Estimated by a model fitted to DFT

ML-predicted r2SCAN+rVV10 run on I-42m V3S(110) on Immm Nb3B4(001) finished: work of separation = 4.88 J/m2
ML-predicted r2SCAN+rVV10 run on paraelectric BaAl2O4(0001) on a zinc-blende AlSb(111)B substrate finished: work of separation = 1.96 J/m2
ML-predicted r2SCAN+rVV10 run on trigonal SiTe2(0001) on a tetragonal ZnCN2(110) substrate (remark: this method failed a lab check: work of separation) finished: work of separation = 0.27 J/m2
ML-predicted r2SCAN+rVV10 run on Fd-3m LuRh2(110) on P63mc AlN(11-20) (remark: this method failed a lab check: work of separation) finished: work of separation = 2.45 J/m2
ML-predicted r2SCAN+rVV10 run on β-W(100) on a δ-Ni2Si(001) substrate finished: work of separation = 5.12 J/m2
ML-predicted r2SCAN+rVV10 run on C40 TaGe2(10-10) on a trigonal MgBr2(0001) substrate (remark: this method failed a lab check: work of separation) finished: work of separation = 0.44 J/m2
ML-predicted r2SCAN+rVV10 run on tetragonal TiAl3(101) on a c-BN(110) substrate (remark: this method failed a lab check: work of separation) finished: work of separation = 2.43 J/m2
ML-predicted r2SCAN+rVV10 run on hexagonal Re(10-11) on a tetragonal VNi3(101) substrate finished: work of separation = 5.73 J/m2
ML-predicted r2SCAN+rVV10 run on La(111)/monazite-structured LaPO4(001) interface (remark: this method failed a lab check: a work of adhesion's change between two substrates) finished: work of separation = 1.14 J/m2
ML-predicted r2SCAN+rVV10 run on orthorhombic BaAg2(011) on a trigonal GeO2(10-10) substrate (remark: this method failed a lab check: work of separation) finished: work of separation = 2.5 J/m2
ML-predicted r2SCAN+rVV10 run on rock-salt InTe(100) on a hexagonal Tc(10-10) substrate finished: work of separation = 2.15 J/m2
ML-predicted r2SCAN+rVV10 run on cubic YMg(110) on a SiO2(110) (I-42d) substrate (remark: this method failed a lab check: work of separation) finished: work of separation = 2.67 J/m2
ML-predicted r2SCAN+rVV10 run on hexagonal Pm(0001) on an orthorhombic IrSi(010) substrate finished: work of separation = 3.62 J/m2
ML-predicted r2SCAN+rVV10 run on Sr(001)/SiO2(100) (rutile type) interface (remark: this method failed a lab check: a work of adhesion's change between two substrates) finished: work of separation = 0.87 J/m2
ML-predicted r2SCAN+rVV10 run on tetragonal SrWO4(001) on a tetragonal Sr2ZnN2(001) substrate finished: work of separation = 0.79 J/m2
ML-predicted r2SCAN+rVV10 run on Ta(110)/FeB-structured TiSi(001) interface (remark: this method has passed no lab check, and failed one on pairs that react) finished: work of separation = 3.9 J/m2
ML-predicted r2SCAN+rVV10 run on tetragonal BaSrTi2O6(110) [perovskite (100)] on a tetragonal Cu2ZnSnSe4(001) substrate finished: work of separation = 1.12 J/m2
ML-predicted r2SCAN+rVV10 run on Ni(111)/Sc-terminated aluminium diboride-structured ScB2(11−21) interface (remark: this method has passed no lab check, and failed one on pairs that react) finished: work of separation = 3.1 J/m2
ML-predicted r2SCAN+rVV10 run on orthorhombic Y3Ge4(001) on a cubic Ir(111) substrate finished: work of separation = 3.72 J/m2
ML-predicted r2SCAN+rVV10 run on trigonal Ag2F(01-11) on a chalcopyrite ZnSnSb2(110) substrate (remark: this method failed a lab check: work of separation) finished: work of separation = 1.18 J/m2
ML-predicted r2SCAN+rVV10 run on cubic PdCu3(110) on a rhombohedral RbTbSe2(10-14) substrate (remark: this method failed a lab check: work of separation) finished: work of separation = 1.17 J/m2
ML-predicted r2SCAN+rVV10 run on Nb(110)/anti-anatase-structured Mo2N(100) interface (remark: this method has passed no lab check, and failed one on pairs that react) finished: work of separation = 4.1 J/m2
ML-predicted r2SCAN+rVV10 run on fcc Cu(111) on a cubic YbHg(100) substrate finished: work of separation = 2.63 J/m2
ML-predicted r2SCAN+rVV10 run on cubic Nb3Ge(111) on a hexagonal Ti5Si3(0001) substrate finished: work of separation = 4.43 J/m2